Rough figures, taken from calculations and perturbed at random

- ferroelectric orthorhombic HfO2, Al_Hf-Y_Hf pair: approximate HSE06 (remark: the host may rearrange around Al_Hf–Y_Hf(+2); the host may rearrange around Al_Hf–Y_Hf(+1)) depth of the +2/+1 level below the CBM 5.42 eV